Predictions of a model fitted to DFT (not first-principles results).

We ran ML-r²SCAN on GaCr2Ta3Mg2Si5 (space group I4/mmm, #139) and found that its E_f is -0.3 eV atom⁻¹. When Al on the Sc site in Al7ScN8 (space group Cm, #8) is calculated with ML-DD-RSH-CAM (remark: further charges may be stable), the (+1/0) CTL above the VBM is 0.7 eV. We ran ML-r²SCAN on cadmium selenide (CdSe) (space group P4_2/mnm, #136) and found that its estimated bandgap energy is 1.2 eV. When the Fm-3m CaF2(111)/I4_1/a SrWO4(001) heterojunction is calculated with ML-r2SCAN+rVV10 with HSE06 band edges, the valence band offset Ev(CaF2) − Ev(SrWO4) is -1.6 eV. When the Pd(Si) alloy at 850 K is calculated with ML-r²SCAN, the Gibbs free energy of grain boundary segregation is -0.9 eV. We ran ML-r²SCAN on the (010) surface of MnBe3 (space group Pmmm) and found that its surface energy γ is 2.6 J m⁻². When Al2NiHo (space group Cmcm, #63) is calculated with ML-r²SCAN, the intraband plasma frequency is 4.0 eV. We ran ML-r2SCAN+rVV10 on a (100) slab of YNaTe4 (space group P4/nbm, #125) and found that its ionization potential is 4.7 eV.